Wherever a method is named below, the value is a machine-learned estimate of what it would give, not a calculation or measurement. Some random noise has been added.

Turning to Ru at an interstitial site held at a cluster of three Al substituted next to a vacancy in Si (Fd-3m) (remark: all defects neutral), the estimated HSE06 stepwise interstitial binding energy amounts to 2.8 eV.
System: As at a site normally held by Si next to the Be-on-Ge substitution in SiGe, ordered as zinc blende (the real alloy is random) (remark: all defects neutral); functional: estimated HSE06; defect-pair binding energy: about 1.9 eV.
Using estimated HSE06, we find that the neutral-interstitial binding energy for an interstitial Co atom trapped by the dopant-decorated vacancy Al2V in Si (Fd-3m) is about 2.79 eV.
We consider H occupying one O site and the P_N substitutional defect side by side in orthorhombic Si2N2O, for which the estimated HSE06 neutral binding energy (referenced to the two isolated neutral defects, positive if pairing is favoured) is about 0.6 eV.
In the estimated HSE06 description of one Y atom in place of a host Ge atom directly beside Ni on a host lattice site in Ge (Fd-3m), the binding energy (drop in energy from two distant neutral defects to one neutral pair) is about 1.83 eV.
For a system consisting of Fe(110)/Pd-ended PdCoO2(0001) (delafossite structure) with 2.9 P atoms per square nanometre between film and substrate (remark: this method has passed no lab check, and failed one on pairs that react), the estimated r2SCAN+rVV10 work of adhesion (energy per area to part the interface into relaxed surfaces, leaving the impurity where the energy is lower) is 4.83 J/m2.
Turning to Nb at a site normally held by In next to a single Br atom replacing O in crystalline InGaZnO4, with Ga and Zn ordered in rows (remark: all defects neutral), the estimated HSE06 binding energy amounts to -0.5 eV.
Evaluating the neutral binding energy (referenced to the two isolated neutral defects, positive if pairing is favoured) for the nearest-neighbour pair of the As-on-O substitution and interstitial Ti in Hf0.5Zr0.5O2 in hafnia's polar orthorhombic form, with Hf and Zr in alternate (001) planes with estimated HSE06 gives 3.81 eV.
We report the estimated HSE06 binding energy for the Ge_Si substitutional defect with Te substituting for O as its nearest neighbour in Si2N2O (remark: all defects neutral) as about 0.96 eV.
